Surrogate-model predictions

formula; functional; remark; work of interfacial separation [J m-2]
AlB2-type YbSi₂ (112̄0) on monoclinic Ir₄Si₅ (101̄); surrogate r2SCAN+rVV10; -; 2.4
monoclinic Pt₅Se₄ (001) on cubic CdF₂ (110); surrogate r2SCAN+rVV10; this method failed a lab check: work of separation; 0.6
orthorhombic Sr₃GeO (100) on cubic Cs₂PbCl₆ (110); surrogate r2SCAN+rVV10; -; 1.8
Pnma Co2Si(001) on Cmcm HfSi2(001); surrogate r2SCAN+rVV10; -; 3.7